Machine-learning estimates, not calculations

P63/mmc NiSb(10-11) on I-42d MgGeAs2(001); surrogate r2SCAN+rVV10 (remark: this method failed a lab check: work of separation); interface separation energy: 1.94 J m-2
Fm-3m HfC(100) on R3m NiS(11-20); surrogate r2SCAN+rVV10; interface separation energy: 1.9 J m-2
Hf3Si2(111) on a SnO2(100) substrate; surrogate r2SCAN+rVV10 (remark: this method failed a lab check: work of separation); interface separation energy: 4.98 J m-2
YPt2(111) on a Nb(100) substrate; surrogate r2SCAN+rVV10; interface separation energy: 4.1 J m-2
Au(100) on a Pb2O3(10-2) substrate; surrogate r2SCAN+rVV10 (remark: this method failed a lab check: work of separation); interface separation energy: 0.89 J m-2
NiMnSb(111) on a Pd5B2(100) substrate; surrogate r2SCAN+rVV10; interface separation energy: 3.41 J m-2
Co2MnSi(111) on a PbI2(0001) [4H polytype] substrate; surrogate r2SCAN+rVV10 (remark: this method failed a lab check: work of separation); interface separation energy: 1.03 J m-2